Neural-network predictions (not simulated directly).

According to ML-r2SCAN meta-GGA, the (100) surface plane of Nb4Sr3O12 [Im-3m] has a work function of 2.4 eV.

According to ML-r2SCAN meta-GGA, dilute-limit Sr incorporation in Ti (titanium) [P6_3/mmc] has a heat of solution from its element of 3.3 eV.

According to ML-HSE06 hybrid DFT, V2ZnMgBaO8 [Iba2] has a predicted band gap of 4.9 eV.

At the ML-r2SCAN meta-GGA level, Sr4Ga7Ag3Te16 [C2/c] shows a predicted band gap of 1.1 eV.

At the ML-r2SCAN+rVV10 with HSE06 band edges level, a cubic Al(111)/orthorhombic CaCl2(100) stack (remark: this method failed a lab check) shows an electron barrier of 2.7 eV.

According to ML-r2SCAN meta-GGA, Sn2ZnMo [P4_2/mnm] has a predicted band gap of 0.0 eV.

At the ML-r2SCAN+rVV10 level, K2ZrTe3 [P21/m] shows a mean lattice thermal conductivity with one isotope of each element at 300 K by the Boltzmann equation in r2SCAN of 0.8 W/(m K).

According to ML-r2SCAN+rVV10 with HSE06 band edges, the Cu3Au(111)/GeO2(0001) (quartz structure) interface has an electron barrier of 0.5 eV.

According to ML-r2SCAN meta-GGA, Te2O3F2 [P-1] has a formation energy of -1.5 eV/atom.

According to ML-r2SCAN meta-GGA, In2ScYO6 [R3] has a shear modulus of 69 GPa.

According to ML-r2SCAN+rVV10, the (001) surface plane of GdI3 (gadolinium iodide) [Cmcm] has an ionization energy of 6.5 eV.

According to ML-r2SCAN+rVV10, 2L-Cr3Te4 (remark: this method failed a lab check) has a work of separation of 0.39 J/m².

According to ML-r2SCAN+rVV10, PH17C8N7 [Pm] has a predicted band gap of 3.3 eV.

At the ML-r2SCAN meta-GGA level, crystalline Mg3Tc deposited on a-HfSiO4, with 2 O/nm² at the interface (remark: a learned potential made the glass; this method failed a lab check) shows an effective work function of 3.8 eV.

According to ML-HSE06 with spin–orbit coupling, the In0.5625Al0.1875Ga0.25As/In0.75Ga0.25As0.1875P0.8125 interface, (001) orientation, at the in-plane lattice constant of InP (remark: this method failed a lab check) has a hole barrier from the first layer into the second of 0.2 eV.

According to ML-r2SCAN meta-GGA, Zr6Ta19C21N6 [P-31m] has a predicted band gap of 0.0 eV.